Formula	Space group	Theory	Result
Fe2P3O10Cl	Pmn21	ML-r²SCAN	hole effective mass 8.0 m_0
PdC6N4H8Cl4	P-1	ML-r²SCAN+rVV10	hole effective mass 8.3 m_0
ZnBaPF	P4_2/m	ML-r²SCAN+rVV10	hole effective mass 0.78 m_0
NbBiSe4	Pnna	an ML model of a calculation of effective masses (r²SCAN on HSE06's structure, without spin-orbit coupling)	direction-averaged hole mass 1.16 m_0
SrZn(SeO3)2	P21/c	ML-r²SCAN	hole effective mass 7.1 m_0
V2LiO3	P2/m	ML-r²SCAN+U	hole effective mass 3.8 m_0
K2Zn(SeO4)2·6H2O	P2_1/c	ML-r²SCAN	hole effective mass 12.9 m_0
Hf3SiMoO11	P1	ML-r²SCAN	hole effective mass 4.9 m_0
In3ScS6	P2_1/m	ML-r²SCAN	hole effective mass 1.42 m_0
PaCo2Na3O6	C2/m	ML-r²SCAN+U	hole effective mass 5.5 m_0
VRbH2Br8	P-1	ML-r²SCAN+rVV10	hole effective mass 2.11 m_0
Ra2MgB6O12	R-3	ML-r²SCAN	hole effective mass 3.6 m_0